Surrogate-model predictions

Calculations on tetragonal CdAs2(100) covered by trigonal SnS2(0001) with surrogate r2SCAN+rVV10 yield a work of separation of 0.5 J/m². Calculations on orthorhombic CaH2(011) covered by monoclinic CoGe(001) with surrogate r2SCAN+rVV10 (remark: this method failed a lab check: work of separation) yield a work of separation of 2.3 J/m². Calculations on hexagonal BeO(10-10) covered by hexagonal ZrNi3(10-10) with surrogate r2SCAN+rVV10 (remark: this method failed a lab check: work of separation) yield a work of separation of 2 J/m². Calculations on hexagonal HfB2(0001) covered by cubic ZrRh3(111) with surrogate r2SCAN+rVV10 yield a work of separation of 5.6 J/m². With surrogate r2SCAN+rVV10, we obtain for cubic ThGe(100) covered by orthorhombic FeAl3Si2(001) a work of separation of 2.6 J/m². With surrogate r2SCAN+rVV10, we obtain for tetragonal Mo2N(101) covered by trigonal Ni2In3(10-10) a work of separation of 4.1 J/m². Calculations on hexagonal Ti2InN(10-10) covered by cubic Al(100) with surrogate r2SCAN+rVV10 yield a work of separation of 1.6 J/m². With surrogate r2SCAN+rVV10, we obtain for orthorhombic PbO(100) covered by TiSi2(010) (Fddd) (remark: this method failed a lab check: work of separation) a work of separation of 0.5 J/m². With surrogate r2SCAN+rVV10, we obtain for tetragonal BaZrN2(001) covered by trigonal Se(10-10) a work of separation of 0.8 J/m². With surrogate r2SCAN+rVV10, we obtain for P-3m1 Ta2C(01-11) on Pm-3m HfRu(110) a work of separation of 4 J/m². Calculations on hexagonal Hf(0001) covered by trigonal NiTe2(0001) with surrogate r2SCAN+rVV10 yield a work of separation of 2.5 J/m². Calculations on cubic Bi4Ge3O12(110) covered by hexagonal Ti5Si3(10-10) with surrogate r2SCAN+rVV10 (remark: this method failed a lab check: work of separation) yield a work of separation of 3.4 J/m².